Estimated by a model fitted to DFT

ML-predicted r²SCAN+rVV10 predicts that AlB2-type ThNi2(10-10) deposited on hexagonal Be(10-11) has a separation work of 4.3 J/m².
ML-predicted r²SCAN+rVV10 gives orthorhombic Ca2Si(100) deposited on orthorhombic Te2SO7(010) a separation work of 1 J/m².
ML-predicted r²SCAN+rVV10 gives the Be(0001)/Ta-terminated TaN(10−12) (tungsten carbide type) interface (remark: this method has passed no lab check, and failed one on pairs that react) an ideal work of separation (W_sep) of 3.4 J/m².
ML-predicted r²SCAN+rVV10 gives Fd-3m LaRu2(111) on P-4m2 HgCdTe2(001) [zincblende (100)] (remark: this method failed a lab check: work of separation) a separation work of 2 J/m².
ML-predicted r²SCAN+rVV10 predicts that trirutile MgSb2O6(001) deposited on hexagonal MgTe(10-10) has a separation work of 1.6 J/m².
ML-predicted r²SCAN+rVV10 gives Cu3Au-type HfIr3(111) deposited on hexagonal close-packed Os(0001) a separation work of 6.5 J/m².
ML-predicted r²SCAN+rVV10 predicts that P42/nmc HfO2(001) on F-43m CdSe(110) has a separation work of 0.6 J/m².
ML-predicted r²SCAN+rVV10 gives hexagonal VB2(10-12) deposited on tetragonal PdHg(101) a separation work of 2.7 J/m².
ML-predicted r²SCAN+rVV10 gives Pm-3m ScPt3(111) on Fm-3m Ba2MgWO6(111) (remark: this method failed a lab check: work of separation) a separation work of 2 J/m².
ML-predicted r²SCAN+rVV10 gives L12 TmIn3(111) deposited on orthorhombic CaBr2(010) (remark: this method failed a lab check: work of separation) a separation work of 0.4 J/m².
ML-predicted r²SCAN+rVV10 predicts that Pm-3n W(111) on C2/m TaTe2(20-1) has a separation work of 2.4 J/m².
ML-predicted r²SCAN+rVV10 gives cubic FeRh(110) deposited on tetragonal Sr2Nb5O9(001) a separation work of 2.1 J/m².
ML-predicted r²SCAN+rVV10 gives P6/mmm ThIr5(11-21) on Cmce P(010) (remark: this method failed a lab check: work of separation) a separation work of 2.7 J/m².
ML-predicted r²SCAN+rVV10 gives trigonal Ti2O(10-10) deposited on orthorhombic SrCaGe(100) (remark: this method failed a lab check: work of separation) a separation work of 1.7 J/m².
ML-predicted r²SCAN+rVV10 predicts that monoclinic Nb2Se3(10-1) deposited on B3 AlSb(110) (remark: this method failed a lab check: work of separation) has a separation work of 0.3 J/m².
ML-predicted r²SCAN+rVV10 predicts that cubic LaTe(100) deposited on tetragonal ZrH2(112) has a separation work of 1.2 J/m².
ML-predicted r²SCAN+rVV10 gives hexagonal ZrNi3(0001) deposited on hexagonal YCu5(0001) a separation work of 3.7 J/m².
ML-predicted r²SCAN+rVV10 predicts that the La(001)/rock salt-structured CaO(001) interface (remark: this method failed a lab check: a work of adhesion's change between two substrates) has an ideal work of separation (W_sep) of 0.7 J/m².
ML-predicted r²SCAN+rVV10 gives Fm-3m ErSb(100) on F-43m ZnS(100) (remark: this method failed a lab check: work of separation) a separation work of 0.8 J/m².
ML-predicted r²SCAN+rVV10 predicts that the K(110)/V-terminated 211 MAX-structured V2AlC(0001) interface (remark: this method has passed no lab check, and failed one on pairs that react) has an ideal work of separation (W_sep) of 1 J/m².
ML-predicted r²SCAN+rVV10 predicts that tetragonal Ta4N5(001) deposited on cubic CoSi(100) has a separation work of 2.3 J/m².
ML-predicted r²SCAN+rVV10 gives cubic CsAu(110) deposited on tetragonal BaZrN2(001) a separation work of 0.5 J/m².
ML-predicted r²SCAN+rVV10 gives face-centered cubic Au(111) deposited on cubic Na2S(110) (remark: this method failed a lab check: work of separation) a separation work of 0.8 J/m².
ML-predicted r²SCAN+rVV10 gives orthorhombic Cr3C2(001) deposited on cubic CoSi2(110) a separation work of 4.3 J/m².
ML-predicted r²SCAN+rVV10 predicts that Fm-3m Pb(111) on P42/mnm RuO2(110) has a separation work of 1.5 J/m².
ML-predicted r²SCAN+rVV10 gives Pnma CsPbBr3(010) on I4/mmm Bi2O2Se(103) a separation work of 0.5 J/m².
ML-predicted r²SCAN+rVV10 gives tetragonal VNi3(101) deposited on cubic Laves phase YRh2(110) a separation work of 4.8 J/m².
ML-predicted r²SCAN+rVV10 predicts that tetragonal MoSi2(110) deposited on orthorhombic Cr3C2(001) has a separation work of 4.4 J/m².
ML-predicted r²SCAN+rVV10 predicts that hexagonal WC(10-11) deposited on rhombohedral NaHoS2(10-11) (remark: this method failed a lab check: work of separation) has a separation work of 1.6 J/m².
ML-predicted r²SCAN+rVV10 predicts that cubic LuMg(100) deposited on orthorhombic ZnSiN2(010) (remark: this method failed a lab check: work of separation) has a separation work of 3.6 J/m².
ML-predicted r²SCAN+rVV10 predicts that cubic Laves phase YRh2(100) deposited on t-ZrO2(001) (remark: this method failed a lab check: work of separation) has a separation work of 2.2 J/m².
ML-predicted r²SCAN+rVV10 predicts that tetragonal Zr2Ni(110) deposited on rhombohedral Ga2O3(10-11) (remark: this method failed a lab check: work of separation) has a separation work of 4 J/m².